{"compound": "Sn₃TeS₈", "space_group": "R3̄m, No. 166", "system": "at T = 300 K", "method": "ML-r2SCAN+rVV10", "median MFP of heat-carrying phonons [nm]": 64}
{"compound": "WSiMoO6", "space_group": "P42nm", "system": "at 300 K", "method": "ML-r2SCAN+U", "median MFP of heat-carrying phonons [nm]": 97}
{"compound": "Cd₂Ge₂AsN₃", "space_group": "C2, No. 5", "system": "at T = 300 K", "method": "ML-DFT (r2SCAN)", "median MFP of heat-carrying phonons [nm]": 227}
{"compound": "BiTbO₃", "space_group": "P2₁/c, No. 14", "system": "at T = 300 K", "method": "ML-DFT (r2SCAN)", "median MFP of heat-carrying phonons [nm]": 25.6}
{"compound": "NaY(CN₂)₂", "space_group": "P2₁/m, No. 11", "system": "at T = 300 K", "method": "ML-DFT (r2SCAN)", "median MFP of heat-carrying phonons [nm]": 14.2}
{"compound": "MgZn₂S₃", "space_group": "Imm2, No. 44", "system": "at T = 300 K", "method": "ML-DFT (r2SCAN)", "median MFP of heat-carrying phonons [nm]": 218}
{"compound": "NdLa₂O₄Br", "space_group": "P4/mmm, No. 123", "system": "at T = 300 K", "method": "ML-DFT (r2SCAN)", "median MFP of heat-carrying phonons [nm]": 18.2}
{"compound": "tristrontium uranate", "space_group": "R3̄, No. 148", "system": "at T = 300 K", "method": "ML-DFT (r2SCAN)", "median MFP of heat-carrying phonons [nm]": 69}
{"compound": "Ca₃Se₂S", "space_group": "P3̄m1, No. 164", "system": "at T = 300 K", "method": "ML-r2SCAN+rVV10", "median MFP of heat-carrying phonons [nm]": 30.7}
{"compound": "potassium manganate(VII)", "space_group": "Cmcm, No. 63", "system": "at T = 300 K", "method": "ML-DFT (r2SCAN)", "median MFP of heat-carrying phonons [nm]": 4.0}
{"compound": "RbGaMgWO₆", "space_group": "P2₁, No. 4", "system": "at T = 300 K", "method": "ML-DFT (r2SCAN)", "median MFP of heat-carrying phonons [nm]": 17.5}
{"compound": "Mn₁₀Fe₂Si₉Ge₃O₃₆", "space_group": "P1̄, No. 2", "system": "at T = 300 K", "method": "ML-r2SCAN+U", "median MFP of heat-carrying phonons [nm]": 23.8}
{"compound": "InSiTe3", "space_group": "P21/m", "system": "at 300 K", "method": "ML-r2SCAN+rVV10", "median MFP of heat-carrying phonons [nm]": 28.7}
{"compound": "Fr₉ZnIn₂Ga₂₄", "space_group": "Pmmm, No. 47", "system": "at T = 300 K", "method": "ML-DFT (r2SCAN)", "median MFP of heat-carrying phonons [nm]": 17.6}
{"compound": "Ce₂Ho₆Ti₁₄Cd₃O₄₄", "space_group": "C2/m, No. 12", "system": "at T = 300 K", "method": "ML-DFT (r2SCAN)", "median MFP of heat-carrying phonons [nm]": 14.7}
{"compound": "Ga₂Zn₃O₈", "space_group": "C2/m, No. 12", "system": "at T = 300 K", "method": "ML-r2SCAN+U", "median MFP of heat-carrying phonons [nm]": 42}